Rough figures, taken from calculations and perturbed at random.

Using approximate r²SCAN+rVV10 with HSE06 band edges, we find that the ΔEc (top layer relative to the bottom layer) for a MoSeS/HfSeS van der Waals heterostructure is about 0.5 eV.
If you need the ΔEc (top layer relative to the bottom layer) for a WSTe/PtSTe van der Waals heterostructure, approximate r²SCAN+rVV10 with HSE06 band edges gives about 0.98 eV.
Evaluating the ΔEc (top layer relative to the bottom layer) for a LaOCl/PdS2 van der Waals heterostructure with approximate r²SCAN+rVV10 with HSE06 band edges gives 1.79 eV.
In approximate r²SCAN+rVV10 with HSE06 band edges, the ΔEc (top layer relative to the bottom layer) associated with a Bi2Se3/HfNBr van der Waals heterostructure is about -1.32 eV.
When a GeS/PdS2 van der Waals heterostructure is treated with approximate r²SCAN+rVV10 with HSE06 band edges, the ΔEc (top layer relative to the bottom layer) is about 0.90 eV.
Note on a MoTeSe/SnS2 van der Waals heterostructure: ΔEc (top layer relative to the bottom layer) with approximate r²SCAN+rVV10 with HSE06 band edges is about 0.91 eV.
With the approximate r²SCAN+rVV10 with HSE06 band edges functional, the ΔEc (top layer relative to the bottom layer) for GaSe on HfNCl works out to 0.91 eV.
